Learned estimates of DFT results for materials that may not exist (not first-principles results).

[ML-r2SCAN] amorphous Si-Y-O-N (cation ratio Si:Y = 81:19, N/(N+O) = 0.4) (remark: a learned potential made the glass): formation energy = -2.25 eV per atom